Properties predicted by machine learning for known or invented materials (not first-principles results).

We ran ML-HSE on HfSnBr6 in P2/c and found that its estimated electronic band gap is 3.41 eV.